Estimates for ideal, clean interfaces

We ran ML-r2SCAN+rVV10 on a film of Cu(100) [Fm-3m] on ZnSiAs2(100) [I-42d] (remark: this method failed a lab check: work of separation) and found that its ideal work of separation (W_sep) is 1.56 J/m^2.

We ran ML-r2SCAN+rVV10 on a film of ThTe(111) [Pm-3m] on Sn(110) [I41/amd] and found that its ideal work of separation (W_sep) is 2.14 J/m^2.

When a film of SrCaGe(001) [Pnma] on AgGaS2(110) [I-42d] is calculated with ML-r2SCAN+rVV10, the ideal work of separation (W_sep) is 1.2 J/m^2.

When a film of V2AlC(10-10) [P63/mmc] on AuZn(100) [Pm-3m] is calculated with ML-r2SCAN+rVV10, the ideal work of separation (W_sep) is 2.3 J/m^2.

When a film of Nb3Te4(10-10) [P63/m] on NdCd(100) [Pm-3m] is calculated with ML-r2SCAN+rVV10, the ideal work of separation (W_sep) is 1.86 J/m^2.

When Im-3m Na(110) on I4/mcm Hf2Ge(112) is calculated with ML-r2SCAN+rVV10, the ideal work of separation (W_sep) is 1.2 J/m^2.

We ran ML-r2SCAN+rVV10 on P63/mmc Nb2GaC(0001) on Fddd TiSi2(001) and found that its ideal work of separation (W_sep) is 4.62 J/m^2.

When a film of YAg(100) [Pm-3m] on CrGeTe3(0001) [R-3] is calculated with ML-r2SCAN+rVV10 (remark: this method failed a lab check: work of separation), the ideal work of separation (W_sep) is 1.93 J/m^2.

We ran ML-r2SCAN+rVV10 on Pm-3m MgAg(110) on I4/m Ti5Se4(100) and found that its ideal work of separation (W_sep) is 0.89 J/m^2.

When a film of CuInS2(110) [I-42d] on TlInSe2(110) [I4/mcm] is calculated with ML-r2SCAN+rVV10, the ideal work of separation (W_sep) is 0.92 J/m^2.

We ran ML-r2SCAN+rVV10 on a film of SrTl(111) [Pm-3m] on AlPO4(0001) [P3121] (remark: this method failed a lab check: work of separation) and found that its ideal work of separation (W_sep) is 1.78 J/m^2.

We ran ML-r2SCAN+rVV10 on a film of WN(10-12) [P-6m2] on Ti3AlC(100) [Pm-3m] and found that its ideal work of separation (W_sep) is 4.77 J/m^2.

When a film of MnIr(110) [P4/mmm] on Ca(110) [Fm-3m] is calculated with ML-r2SCAN+rVV10, the ideal work of separation (W_sep) is 2.62 J/m^2.

When a film of MoSi2(101) [I4/mmm] on CaGa4O7(20-1) [C2/c] is calculated with ML-r2SCAN+rVV10 (remark: this method failed a lab check: work of separation), the ideal work of separation (W_sep) is 2.02 J/m^2.

We ran ML-r2SCAN+rVV10 on a film of NiAl(110) [Pm-3m] on NaCl(110) [Fm-3m] (remark: this method failed a lab check: work of separation) and found that its ideal work of separation (W_sep) is 0.38 J/m^2.

We ran ML-r2SCAN+rVV10 on a film of TiP2S6(100) [Fdd2] on BaTe2(101) [I4/mcm] and found that its ideal work of separation (W_sep) is 0.28 J/m^2.